At the ML-r²SCAN level, the interface between crystalline Ag3Mo and a-SiO2 (remark: a learned potential made the glass; this method failed a lab check) shows a Φ_m,eff of 4.11 eV.
According to ML-r²SCAN, the interface between Re3Hf and a-HfSiO4 (remark: a learned potential made the glass; this method failed a lab check) has a Φ_m,eff of 4.09 eV.
At the ML-r²SCAN level, the interface between crystalline Zr3ScC4 and a-HfO2 (remark: a learned potential made the glass; this method failed a lab check) shows a Φ_m,eff of 3.49 eV.
At the ML-r²SCAN level, the interface between crystalline HfRe and a-Al2O3 (remark: a learned potential made the glass; this method failed a lab check) shows a Φ_m,eff of 3.82 eV.
According to ML-r²SCAN, the interface between ScTi and a-HfO2 (remark: a learned potential made the glass; this method failed a lab check) has a Φ_m,eff of 3.38 eV.
According to ML-r²SCAN, crystalline NbW on amorphous HfO2 with 7 O/nm² between them (remark: a learned potential made the glass; this method failed a lab check) has a Φ_m,eff of 4.26 eV.
At the ML-r²SCAN level, Zr3Cd on amorphous ZrO2 (remark: a learned potential made the glass; this method failed a lab check) shows a Φ_m,eff of 3.69 eV.
According to ML-r²SCAN, the interface between HfLu and a-HfSiO4 (remark: a learned potential made the glass; this method failed a lab check) has a Φ_m,eff of 3.73 eV.
At the ML-r²SCAN level, RhHf on amorphous ZrO2 (remark: a learned potential made the glass; this method failed a lab check) shows a Φ_m,eff of 3.82 eV.
At the ML-r²SCAN level, the interface between FeSc3 and a-ZrO2, with 7 O/nm² at the interface (remark: a learned potential made the glass; this method failed a lab check) shows a Φ_m,eff of 3.51 eV.
According to ML-r²SCAN, the interface between Cr3Tc and a-ZrO2 (remark: a learned potential made the glass; this method failed a lab check) has a Φ_m,eff of 4.13 eV.
At the ML-r²SCAN level, the interface between W3Rh and a-SiO2 (remark: a learned potential made the glass; this method failed a lab check) shows a Φ_m,eff of 4.30 eV.
According to ML-r²SCAN, the interface between HfSr and a-HfO2, with 4.5 O/nm² at the interface (remark: a learned potential made the glass; this method failed a lab check) has a Φ_m,eff of 3.27 eV.
According to ML-r²SCAN, the interface between Sc3Bi and a-HfO2 (remark: a learned potential made the glass; this method failed a lab check) has a Φ_m,eff of 3.27 eV.
According to ML-r²SCAN, largely disordered AlHf on amorphous HfO2 with 7 O/nm² between them (remark: a learned potential made the glass; this method failed a lab check) has a Φ_m,eff of 3.52 eV.
According to ML-r²SCAN, crystalline VWN2 on amorphous HfO2 (remark: a learned potential made the glass; this method failed a lab check) has a Φ_m,eff of 3.91 eV.
At the ML-r²SCAN level, the interface between largely disordered LaSr and a-ZrO2, with 2 O/nm² at the interface (remark: a learned potential made the glass; this method failed a lab check) shows a Φ_m,eff of 3.46 eV.
According to ML-r²SCAN, crystalline Hf3TiN4 on amorphous ZrO2 with 7 O/nm² between them (remark: a learned potential made the glass; this method failed a lab check) has a Φ_m,eff of 4.27 eV.
At the ML-r²SCAN level, the interface between crystalline WAlC2 and a-HfSiO4, with 2 O/nm² at the interface (remark: a learned potential made the glass; this method failed a lab check) shows a Φ_m,eff of 4.23 eV.
According to ML-r²SCAN, the interface between Au3Be and a-HfSiO4, with 7 O/nm² at the interface (remark: a learned potential made the glass; this method failed a lab check) has a Φ_m,eff of 5.62 eV.
According to ML-r²SCAN, the interface between InNi and a-ZrO2 (remark: a learned potential made the glass; this method failed a lab check) has a Φ_m,eff of 4.02 eV.
According to ML-r²SCAN, the interface between largely disordered Hf3Ca and a-HfO2 (remark: a learned potential made the glass; this method failed a lab check) has a Φ_m,eff of 3.39 eV.
According to ML-r²SCAN, the interface between Os3Ta and a-ZrO2, with 7 O/nm² at the interface (remark: a learned potential made the glass; this method failed a lab check) has a Φ_m,eff of 4.72 eV.
According to ML-r²SCAN, Mg3Cd on amorphous Al2O3 (remark: a learned potential made the glass; this method failed a lab check) has a Φ_m,eff of 3.39 eV.
At the ML-r²SCAN level, the interface between Pt3Be and a-HfO2, with 4.5 O/nm² at the interface (remark: a learned potential made the glass; this method failed a lab check) shows a Φ_m,eff of 5.56 eV.
At the ML-r²SCAN level, the interface between Ti3In and a-HfO2 (remark: a learned potential made the glass; this method failed a lab check) shows a Φ_m,eff of 3.61 eV.
At the ML-r²SCAN level, TiY on amorphous ZrO2 (remark: a learned potential made the glass; this method failed a lab check) shows a Φ_m,eff of 3.58 eV.
At the ML-r²SCAN level, crystalline SbW on amorphous HfSiO4 with 4.5 O/nm² between them (remark: a learned potential made the glass; this method failed a lab check) shows a Φ_m,eff of 4.87 eV.
At the ML-r²SCAN level, the interface between LaZr and a-HfO2 (remark: a learned potential made the glass; this method failed a lab check) shows a Φ_m,eff of 3.31 eV.
At the ML-r²SCAN level, the interface between Zr3Hf and a-HfSiO4, with 4.5 O/nm² at the interface (remark: a learned potential made the glass; this method failed a lab check) shows a Φ_m,eff of 3.93 eV.
At the ML-r²SCAN level, crystalline Mo3Ta on amorphous SiO2 (remark: a learned potential made the glass; this method failed a lab check) shows a Φ_m,eff of 4.14 eV.
According to ML-r²SCAN, the interface between crystalline NbAlC2 and a-HfO2 (remark: a learned potential made the glass; this method failed a lab check) has a Φ_m,eff of 3.66 eV.